Throughout this document, values are a machine-learned model's estimates of what the named functional would produce, not calculations or measurements. Some random noise has been added.

What does ML-estimated HSE06 give for the binding energy (positive if they attract) (between neutral defects) of a pair made of Sr replacing Zn and a S interstitial defect in ZnSe? 0.93 eV.
According to ML-estimated r²SCAN+rVV10, the work of separation for the interface between Rh (111) and TiO2 (110) (rutile structure) containing 1.0e15 chlorine atoms per square centimetre (remark: this method failed a lab check: a work of adhesion's change between two substrates) equals 0.3 J m-2.
In this work, the best-site segregation energy (interface minus semiconductor interior) for interstitial molybdenum at the interface that Si (110) forms with Ca (remark: an idealized interface) at the ML-estimated r²SCAN level is -1.84 eV.
Checked the ML-estimated r²SCAN best-site segregation energy for nitrogen occupying one Si site sitting between the Yb (fcc) film and the Si (111) surface (remark: an idealized interface) and got -1.24 eV.
[ML-estimated HSE06] The binding energy E_b (neutral defects, positive = bound) for a defect pair of a Se-for-O substitution and a Ti interstitial in rutile (TiO₂) is 0.1 eV.
